Surrogate-model predictions

formula	space group	case	functional	migration barrier [eV]
orthorhombic YF₃	-	diffusion of the N(F)-V(F) complex, charge state -1	ML-DFT (r2SCAN)	0.88
bcc Nb	-	diffusion of the Bi(Nb)-V(Nb) complex	surrogate DFT (r2SCAN)	1.13
tetragonal SrTiO₃	-	diffusion of the Cl(O)-V(O) complex, charge state +1	ML-estimated DFT (r2SCAN)	2.08
rhombohedral LaAlO₃	-	interstitial antimony (Sbᵢ) diffusion, charge state +5	estimated DFT (r2SCAN)	2.98
anatase TiO₂	-	interstitial chromium (Crᵢ) diffusion, charge state +6	ML-DFT (r2SCAN)	1.83
polar orthorhombic HfO₂	-	interstitial tellurium (Teᵢ) diffusion, charge state 0	surrogate DFT (r2SCAN)	1.06
orthorhombic Si₂N₂O	-	interstitial carbon (Cᵢ) diffusion, charge state +2	ML-hybrid DFT (HSE06)	1.48
zinc-blende GaP	-	diffusion of the Sb(Ga)-V(Ga) complex, charge state -1	ML-estimated DFT (r2SCAN)	2.34
zinc-blende BAs	-	interstitial manganese (Mnᵢ) diffusion, charge state 0	surrogate DFT (r2SCAN)	1.79
SiC	P63mc	Sn migration by the interstitial mechanism, 4H, charge +4	estimated DFT (r2SCAN)	3.65
MgO	Fm-3m	Ni migration by the vacancy mechanism, rock-salt, on Mg's site, paired with a vacancy of Mg, charge 0	ML-estimated DFT (r2SCAN)	2.45
Cu2O	Pn-3m	vanadium migration by the interstitial mechanism, cuprite, charge +5	ML-estimated hybrid DFT (HSE06)	1.01
rhombohedral LiTaO₃	-	interstitial sulfur (Sᵢ) diffusion, charge state -2	ML-DFT (r2SCAN)	1.25
zinc-blende AlAs	-	interstitial helium (Heᵢ) diffusion, charge state 0	surrogate DFT (r2SCAN)	0.82
corundum Al₂O₃	-	interstitial antimony (Sbᵢ) diffusion, charge state +3	ML-predicted DFT (r2SCAN)	3.03
zinc-blende InP	-	interstitial ruthenium (Ruᵢ) diffusion, charge state +3	ML-predicted DFT (r2SCAN)	1.53